ML estimates (not first-principles results):

Q: What does ML-HSE give for Se vacancy in Au2B2Te3Se (C2) (remark: further charges may be stable)?
A: The transition level above valence band (0/-1) is 0.6 eV.

Task: estimate the ML model of a dielectric-dependent hybrid with spin–orbit coupling result for the β-Al0.75In0.25GaO3–β-Al1.25Ga0.75O3 heterointerface on β-Al0.5Ga1.5O3(010) (remark: this method failed a lab check).
Answer: electron barrier from the first layer into the second 0.8 eV